Estimated by a model fitted to DFT

baddeleyite (zirconium dioxide), molybdenum on the zirconium site paired with an interstitial sodium atom
functional: ML-estimated HSE06
complex binding energy for Fermi energy at the conduction band edge (positive = bound): 0.45 eV

α-gallium(III) nitride, manganese on the gallium site paired with an interstitial oxygen atom
functional: surrogate HSE06
complex binding energy for Mn(Ga)^{•} + O(i)^{×} ⇌ (Mn(Ga)–O(i))^{•} (positive = bound): 0.87 eV